{"compound": "amorphous As19Ge9Se72", "method": "ML-r²SCAN+rVV10", "remark": "a learned potential made the glass", "formation energy [eV/atom]": -0.05}
{"compound": "AlFeLi4O6", "space_group": "C2, monoclinic", "method": "ML-r²SCAN+U and HSE06", "static permittivity": 15.0}